Neural-network predictions for possibly hypothetical materials (not first-principles results):

We ran ML-r2SCAN+rVV10 on Fm-3m LaSe(100) on P-3m1 Ag2BaS2(0001) (remark: this method failed a lab check) and found that its work of separation is 1.23 J/m².
When HfB2 (0001) [P6/mmm] on top of NaYS2 (0001) [R-3m] is calculated with ML-r2SCAN+rVV10 (remark: this method failed a lab check), the work of separation is 0.46 J/m².
When Pm-3m Mg3NF3(100) on R-3m Sb(0001) is calculated with ML-r2SCAN+rVV10 (remark: this method failed a lab check), the work of separation is 0.39 J/m².
When Rh (111) [Fm-3m] on top of SnO (001) [P4/nmm] is calculated with ML-r2SCAN+rVV10 (remark: this method failed a lab check), the work of separation is 2.23 J/m².
We ran ML-r2SCAN+rVV10 on YH2 (111) [Fm-3m] on top of PtSn (10-10) [P63/mmc] (remark: this method failed a lab check) and found that its work of separation is 1.57 J/m².
We ran ML-r2SCAN+rVV10 on YSi2 (10-11) [P6/mmm] on top of Y3TaO7 (100) [C2221] (remark: this method failed a lab check) and found that its work of separation is 1.14 J/m².
When Sb2Te3 (0001) [R-3m] on top of Ta2Si (101) [I4/mcm] is calculated with ML-r2SCAN+rVV10 (remark: this method failed a lab check), the work of separation is 1.85 J/m².
We ran ML-r2SCAN+rVV10 on Pnma SrCaSn(001) on Pbca HfO2(011) (remark: this method failed a lab check) and found that its work of separation is 1.48 J/m².
We ran ML-r2SCAN+rVV10 on F-43m AlP(111)B on Fm-3m NaH(100) (remark: this method failed a lab check) and found that its work of separation is 1.04 J/m².
We ran ML-r2SCAN+rVV10 on Fd-3m HfMo2(110) on P63/mmc SrIn2P2(10-10) (remark: this method failed a lab check) and found that its work of separation is 2.23 J/m².
When IrGe (011) [Pnma] on top of GeSe (100) [Pnma] is calculated with ML-r2SCAN+rVV10 (remark: this method failed a lab check), the work of separation is 0.98 J/m².
When ZrSi2 (010) [Cmcm] on top of PbS (111) [Fm-3m] is calculated with ML-r2SCAN+rVV10 (remark: this method failed a lab check), the work of separation is 1.48 J/m².